## Dy2PtGe (Fm-3m, cubic)
ML-r2SCAN results
remark: 4f levels left out
estimated bandgap: 0.00 eV